ML-r²SCAN predicts that a neutral Cu vacancy in Cu2BeGeTe4 [I-42m] (Cu-rich) has a formation energy of 0.26 eV.
ML-r²SCAN predicts that a neutral V_{Ba} center in Ba₇Ca₇Mg₁₆AlZnNi₇ [P4/mmm, tetragonal] (Ba-rich) has a formation energy of 1.38 eV.
ML-r2SCAN+rVV10 gives a neutral Y vacancy in Y2CdSe4 [Fd-3m] (Y-rich) a formation energy of 8.85 eV.
ML-r²SCAN predicts that a neutral V_{N} center in Sc₂Ti₂PN₃ [P6₃/mmc, hexagonal] (N-rich) has a formation energy of 3.87 eV.
ML-r2SCAN+rVV10 gives a neutral V_{Te} center in barium bismuth telluride (BaBi₂Te₄) [Pnma, orthorhombic] (Te-rich) a formation energy of 1.75 eV.
ML-r²SCAN predicts that a neutral V_{Al} center in Ba₂Al₂Sb₂Pd₃ [Cmmm, orthorhombic] (Al-rich) has a formation energy of 1.63 eV.
ML-r²SCAN predicts that a neutral Se vacancy in W2Se [R-3m] (Se-rich) has a formation energy of 2.52 eV.
ML-r²SCAN gives a neutral V_{Ru} center in NdRu₂GeC [Cmcm, orthorhombic] (Ru-rich) a formation energy of 1.84 eV.
ML-r2SCAN+U+rVV10 gives a neutral V_{O} center in zinc tantalum oxide (Zn₄Ta₂O₉) [P2₁, monoclinic] (O-rich) a formation energy of 4.90 eV.
ML-r²SCAN predicts that a neutral V_{Co} center in Y-Co-Zn compound Y₂Co₂Zn₁₅ [R3̄m, rhombohedral] (Co-rich) has a formation energy of 0.61 eV.
ML-r²SCAN gives a neutral Ba vacancy in Ba4Sn6Ir3O26 [I23] (Ba-rich) a formation energy of 9.56 eV.
ML-r²SCAN predicts that a neutral In vacancy in Hf3Pt3In2Sb [Imm2] (In-rich) has a formation energy of 3.02 eV.
ML-r²SCAN predicts that a neutral V_{Pd} center in La-Pd-In compound LaPdIn [P6̄2m, hexagonal] (Pd-rich) has a formation energy of 1.79 eV.
ML-r²SCAN gives a neutral V_{O} center in GeNb₂O₇ [P1̄, triclinic] (O-rich) a formation energy of 4.13 eV.
ML-r²SCAN gives a neutral V_{Ir} center in Fe-Ir-Pd-Pt compound Fe₁₅Ir₂Pd₃Pt₂ [P6̄, hexagonal] (Ir-rich) a formation energy of 1.97 eV.
ML-r²SCAN predicts that a neutral Pt vacancy in Pt2Si [Pnma] (Pt-rich) has a formation energy of 0.96 eV.